Properties predicted by machine learning for possibly hypothetical materials

FeIn on amorphous ZrO2 by ML-DFT (r2SCAN) (remark: a learned potential made the glass) → work per unit area to separate the interface without relaxation 0.39 J/m²
Br9Cd2Cs3Ge (space group P-3m1, No. 164) by ML-hybrid DFT (HSE06) → predicted band gap 1.65 eV
Fr2PtSb2 (space group Cmcm, No. 63), (021) face, from the bulk band edges by ML-hybrid DFT (HSE06) → VBM depth below vacuum 2.80 eV
Ba3Co2Sn6Tl (space group Cmmm, No. 65), (151) face by ML-RPBE → E_ads of CO (RPBE) -1.47 eV
1L-Sb2Te3 on a Td-WTe2 electrode by ML-r2SCAN+rVV10 with HSE06 band edges (remark: this method failed a lab check) → electron barrier height 0.29 eV
Be2InSn5 (space group Cm), (11-2) surface by ML-RPBE → surface energy 0.29 J/m²
PtS2 (platinum disulfide) (space group R-3m, No. 166), Cl replacing S (Cl_{S}) by ML-r2SCAN+rVV10 with HSE06 band edges (remark: further charges may be stable) → donor level (+1/0) above E_v 1.23 eV
glassy W–Si–Y–O–N (16.3 at.% W, 14.2 at.% Si, 3.4 at.% Y, 33.7 at.% O and 32.4 at.% N) by ML-r2SCAN+rVV10 (remark: a learned potential made the glass) → Young's modulus 124 GPa
F8Pb2W (space group P-1, No. 2) by ML-r2SCAN+U → electron effective mass 20.6 m₀
SrMn2(P2O7)2 (space group P-1), (001) surface, from the bulk band edges by ML-hybrid DFT (HSE06) → VBM depth below vacuum 8.35 eV
Nd2W3O12 (neodymium tungstate) (space group Pbcn, No. 60), (001) face by ML-DFT (r2SCAN) (remark: 4f levels left out) → VBM depth below vacuum 8.16 eV
CsFe4Te4 (space group C2/m, No. 12) by ML-DFT (r2SCAN) → heat of formation -0.32 eV/atom
Ca4Cu5Ge3 (space group Cm, No. 8), Ge_Cu–Cu_Ge double antisite, charge: 0 by ML-DFT (r2SCAN) → ΔE for site exchange of a nearby atom pair 0.70 eV
GaAs1−xPx (x = 0.125)–InxAl1−xAs (x = 0.6875) heterointerface, strained to InP (110) by ML-HSE06 + SOC (remark: this method failed a lab check) → CBO (second layer relative to the first layer) 0.24 eV
AgGeIn (space group Ima2, No. 46) by ML-DFT (r2SCAN) → Drude plasma energy ħΩ_p 5.27 eV
Ba6Nb4O18Zr (space group R-3m, No. 166), N replacing O (N_{O}) by ML-DD-RSH-CAM (remark: further charges may be stable) → acceptor level (0/-1) above E_v 2.53 eV
ZnSe1−xTex (x = 0.3125)–Ge heterointerface, strained to CdS (001) by ML-HSE06 + SOC (remark: this method failed a lab check) → CBO (second layer relative to the first layer) -0.41 eV
CaxPb1−xHfO3 (x = 0.5)–LaxY1−xLuO3 (x = 0.5) heterointerface, strained to LSAT (001) by an ML model of a dielectric-dependent hybrid + SOC (remark: this method failed a lab check) → VBO (first layer relative to the second layer) 0.59 eV
Al2O3/crystalline Au3Os interface by ML-DFT (r2SCAN) (remark: a learned potential made the glass; this method failed a lab check) → effective work function 5.19 eV
TiZn7Zr4 (space group P-1, No. 2) by ML-DFT-PBEsol → K_0 115 GPa
Ag2OSr4 (space group Ibam, No. 72) by ML-DFT (r2SCAN) → Drude plasma energy ħΩ_p 2.46 eV
Cs2MnI2O4 (space group I4/mmm) by ML-hybrid DFT (HSE06) → predicted band gap 2.03 eV
GeNd2O5 (space group C2/c, No. 15), (10-1) face by ML-RPBE → E_ads of CO (RPBE) -0.23 eV
Sr8Ni3Sn3Pd9 (space group Cmmm) by ML-DFT (r2SCAN) → K_0 62 GPa